Please note that all values here are machine-learned estimates of the indicated method's results, not actual calculations or measurements. Some random noise has been added.

ML-HSE06 predicts the neutral binding energy (referenced to the two isolated neutral defects, positive if pairing is favoured) for the Al_i defect paired with Pt on the B sublattice at nearest-neighbour distance in BN (F-43m) to be 1.4 eV.
For Be substituting for Si at the plane of contact between ReSi (relaxed from COD 4124670) and SiGe(001) (remark: an idealized interface), the interface segregation energy at the ML-r2SCAN level of theory is -0.8 eV.
Note that the ML-r2SCAN segregation energy for a single Au interstitial at the Si(110) face beneath a layer of AuZn (relaxed from COD 1510322) (remark: an idealized interface) is -2.03 eV.
For substitutional Be placed at the Yb-on-Si(110) interface (remark: an idealized interface), the interfacial segregation energy (energy at the preferred interface site, taking the semiconductor interior as zero) expected from ML-r2SCAN is -2.22 eV.
Within the ML-HSE06 approximation, the pair binding energy (energy of the isolated neutral defects minus that of the neutral pair) for Si substituting for As directly beside substitutional Sb on the As site in BAs takes the value 0.5 eV.
The ML-HSE06 value of the pairwise binding energy for Pt occupying one La site immediately neighbouring the V_O defect in La2O3 (P-3m1) (remark: all defects neutral) is 0.9 eV.
Estimated dopant segregation energy (best interface site relative to the semiconductor interior, negative if the interface is preferred) for a single Zn atom replacing Si at the interface of Si(001) with an overlayer of Lu5Si3 (remark: an idealized interface) (ML-r2SCAN): -2.1 eV.
Within the ML-HSE06 approximation, the pair binding energy for a pair of adjacent defects in Ge comprising an interstitial Li atom and the Al_Ge substitutional defect (remark: all defects neutral) takes the value 1.0 eV.
ML-r2SCAN+rVV10 puts the work of separation (relaxed, with the impurity staying on whichever surface gives the lower energy) for a layer of Rh(111) on a substrate of calcite-type CaCO3(10-14) with 2/3 ML of H sandwiched between them (remark: this method failed a lab check: a work of adhesion's change between two substrates) at about 0.45 J/m².
Q: What is the ML-r2SCAN segregation energy per dopant atom for an extra Sc atom between lattice sites at an interface site in the Rh2Si/Si(110) stack (remark: an idealized interface)? A: -3.5 eV.
Within ML-r2SCAN+rVV10, the relaxed work of separation (cost per unit area of detaching the film, with the impurity on the more favourable face) for the Mo(110)-on-C-ended ζ-Fe2N-type W2C(110) interface carrying S at 0.50 monolayer coverage (remark: this method has passed no lab check, and failed one on pairs that react) comes to 0.97 J/m².
As for a dopant-vacancy complex of composition Zn4V in Ge after capturing one Cr atom in an interstitial position (remark: all defects neutral), the interstitial trapping energy with ML-HSE06 comes out at about 2.0 eV.
We consider B occupying one Hf site in the first coordination shell of substitutional Re on the Hf site in polar orthorhombic HfO2 (remark: all defects neutral), for which the ML-HSE06 binding energy is about 1.8 eV.
For the interface segregation energy (lowest-energy interface site minus semiconductor bulk site) of the PdGa (relaxed from COD 8103055)/Si(110) interface with interstitial Cl (remark: an idealized interface), ML-r2SCAN yields -3.3 eV.
Estimated pair stabilization energy (energy saved by combining two neutral defects into a neutral complex) for a defect pair in rutile SnO2 with substitutional Mg on the Sn site next to substitutional Pd on the Sn site (ML-HSE06): 0.5 eV.
If ML-HSE06 is used for the complex formed when one Ag atom in an interstitial position joins a complex of one vacancy and three Mg on adjoining lattice sites in Si (Fd-3m), the resulting sequential binding energy (energy with which the preformed neutral cluster holds one further neutral interstitial) is 3.0 eV.
This section concerns the interface between Rh(001) and fluorite-type CaF2(111) containing H at a dose of 5.9e14 cm^-2 (remark: this method failed a lab check: a work of adhesion's change between two substrates), whose separation energy per unit area (after relaxation, impurity kept on the side that minimizes the energy) in ML-r2SCAN+rVV10 is about 0.6 J/m2.
